Task: estimate the ML-DFT-HSE06 result for the (0001) surface of GaF3 [R-3c] (from the bulk band edges).
Answer: EA 5.6 eV

Q: What does ML-r2SCAN+rVV10 shifted to the HSE06 gap give for In(SeO<sub>3</sub>)I [P2<sub>1</sub>/c, no. 14]?
A: The n (E ∥ c, λ = 589 nm) is 2.2.